Machine-learning estimates, not calculations

formula & theory & remark & work of separation [J m⁻²] \\
\hline
orthorhombic CaAg(010)/orthorhombic BaZnOS(011) junction & estimated r2SCAN+rVV10 & this method failed a lab check: work of separation & 1.1 \\
cubic RuAl(110)/orthorhombic Ba$_{2}$ZnBi$_{2}$(011) junction & estimated r2SCAN+rVV10 & this method failed a lab check: work of separation & 1.9 \\
Pnma Sb2Se3(100) on P63/mmc AgCoO2(10-10) & estimated r2SCAN+rVV10 & - & 0.5 \\
P63/mmc Ti2AlC(0001) on P63/mmc MoS2(0001) & estimated r2SCAN+rVV10 & this method failed a lab check: work of separation & 3.2 \\
bcc Li(111)/rhombohedral ScCl$_{3}$(0001) junction & estimated r2SCAN+rVV10 & this method failed a lab check: work of separation & 0.5 \\
monoclinic Nb$_{2}$O$_{5}$(001)/orthorhombic LiC(101) junction & estimated r2SCAN+rVV10 & - & 0.6 \\
kesterite Cu$_{2}$ZnGeTe$_{4}$(001)/cation-ordered rock-salt Li$_{3}$NbO$_{4}$(100) junction & estimated r2SCAN+rVV10 & - & 0.6 \\
body-centered tetragonal In(110)/WC-type ZrTe(11$\bar{2}$0) junction & estimated r2SCAN+rVV10 & - & 1.4 \\